Crystal, Symmetry, System, Functional, Remark, E_form (EF at midgap) [eV]
InGaAs2, I-42d, "indium-site yttrium, in the growth that favours it most", ML-r2SCAN+rVV10 with HSE06 band edges, further charges may be stable, 1.8
Cu6Hg3As4S12, R3, "interstitial H, in the growth that favours it most", ML-r2SCAN with HSE06 band edges, further charges may be stable, 1.5